Values estimated by a neural network for possibly hypothetical materials (not calculations):

ML-r²SCAN+rVV10 predicts that Pm-3m Mg3NF3(100) on Cmcm NbB(010) (remark: this method failed a lab check) has an ideal work of separation (W_sep) of 1.94 J/m2.
ML-r²SCAN+rVV10 predicts that I4/mmm BaO2(110) on an I-42d CuInSe2(103) substrate (remark: this method failed a lab check) has an ideal work of separation (W_sep) of 0.57 J/m2.